Estimates for ideal, clean interfaces

At the ML-predicted r²SCAN+rVV10 level, cubic YZn(100)/tetragonal W5Si3(100) shows a work of separation of 3.11 J/m².

According to ML-predicted r²SCAN+rVV10, tetragonal BaMoO4(101)/trigonal SrZn2As2(0001) has a work of separation of 0.58 J/m².

At the ML-predicted r²SCAN+rVV10 level, In(101)/KBr(110) (remark: this method failed a lab check: a work of adhesion's change between two substrates) shows a work of separation of 0.28 J/m².

According to ML-predicted r²SCAN+rVV10, tetragonal Nb3B2(110)/rhombohedral Al4C3(0001) (remark: this method failed a lab check: work of separation) has a work of separation of 2.82 J/m².

According to ML-predicted r²SCAN+rVV10, AgMg(110)/ZrSi(210) (remark: this method has passed no lab check, and failed one on pairs that react) has a work of separation of 2.13 J/m².

At the ML-predicted r²SCAN+rVV10 level, cubic ErSb(100)/anti-Ruddlesden–Popper Ca4Bi2O(001) (remark: this method failed a lab check: work of separation) shows a work of separation of 0.61 J/m².

At the ML-predicted r²SCAN+rVV10 level, cubic LaRh2(100)/cubic NaCl(100) (remark: this method failed a lab check: work of separation) shows a work of separation of 0.61 J/m².

At the ML-predicted r²SCAN+rVV10 level, Fe(110)/β-gallia-type Al2O3(100) (remark: this method failed a lab check: a work of adhesion's change between two substrates) shows a work of separation of 1.01 J/m².